ML-r2SCAN+U gives the point defect v_S^0 in Sr4LiVS4O14 (Cmmm, no. 65) (S-rich growth conditions) a formation energy E_f of 1.21 eV.